Machine-learning estimates, not calculations

1. Si (Fd-3m), vanadium migration by the interstitial mechanism, diamond-cubic, charge +1: surrogate DFT-r2SCAN migration barrier 1.19 eV
2. SiC, Re on interstitial sites in the +2 charge state, 3C: ML-r2SCAN diffusion barrier 1.87 eV